| formula | symmetry | case | functional | remark | acceptor ionization energy (0/−1) [eV] |
|---|---|---|---|---|---|
| BaSrAg2Se2F2 | P4mm | Se vacancy | ML-DD-RSH-CAM | further charges may be stable | 2.93 |
| germanium oxide (GeO2) | P21/c | Ga-for-Ge substitution | ML-r2SCAN+rVV10 with HSE06 band edges | further charges may be stable | 1.02 |
| Sr4Zr3TiO12 | P-1 | Al-for-Ti substitution | ML-r2SCAN with HSE06 band edges | further charges may be stable | 0.97 |
| SrLa2O4 | P63 | La vacancy | ML-r2SCAN with HSE06 band edges | further charges may be stable | 1.09 |
| NaTl3Ce2S6 | C2/m | N on S's site | ML-DD-RSH-CAM | further charges may be stable | 0.44 |
| B2O3 | Cmc21 | Ge on B's site | ML-HSE06 | further charges may be stable | 5.43 |
| Cs6Ba5Tl4O10 | R3 | native O interstitial | ML-r2SCAN with HSE06 band edges | further charges may be stable | 1.18 |
| Ga4TiO8 | C2/m | N-for-O substitution | ML-HSE06 | further charges may be stable | 1.57 |
| Ag3Sn2Ge3P6 | I-43m | Te-for-P substitution | ML-HSE06 | further charges may be stable | 0.42 |
| Li3Y2AcS6 | C2/m | native Ac interstitial | ML-HSE06 | further charges may be stable | 3.19 |
| BiIrSe | P213 | Sn-for-Se substitution | ML-r2SCAN with HSE06 band edges | further charges may be stable | 0.40 |
| C6H6KIO3S | P21/c | H vacancy | ML-r2SCAN+rVV10 with HSE06 band edges | further charges may be stable | 2.37 |
| Li2ZrCu2MoS6 | Cm | Cu vacancy | ML-HSE06 | further charges may be stable | 0.09 |
| Ru3Al2Si3 | P-1 | Ga-for-Si substitution | ML-HSE06 | further charges may be stable | 0.00 |
| Cu2MgSiTeSe3 | Cm | P-for-Se substitution | ML-HSE06 | further charges may be stable | 0.40 |
| Ba(AsF6)F | P-1 | K on Ba's site | ML-HSE06 | further charges may be stable | 1.03 |